# Estimates from a network trained on simulations for real and hypothetical materials (not calculations)

amorphous SiO2/HfO2 with an oxide layer of 75% Ag and 25% Ti was studied in ML-DFT (r2SCAN) (remark: a learned potential made the glass; this method failed a lab check; the HfO2 is largely crystalline), where its threshold shift equals -0.859 V.

monolayer WSe2 on Zn(10-10) was studied in ML-r²SCAN+rVV10 with HSE06 band edges (remark: this method failed a lab check), where its electron barrier equals 0.88 eV.

Within ML-hybrid DFT (HSE06), CsBa2PaSe5 (No. 71) is found to have an estimated band gap of 2.08 eV.

Within an ML model of a learned potential, amorphous As34Sb5Se61 is found to have a density of 4.36 g/cm³.